ML-r2SCAN meta-GGA gives Fe2Co5In [Pbam] a degree of spin polarisation at the Fermi energy of -53 %.